orthorhombic Ge2AsSe3 [Pca2_1], at 300 K; ML-r²SCAN+rVV10; four-phonon share of heat-carrying phonon scattering in per cent: 11.6
tetragonal Li6TaVS8 [P-4m2], at 300 K; ML-r²SCAN+rVV10; four-phonon share of heat-carrying phonon scattering in per cent: 22.8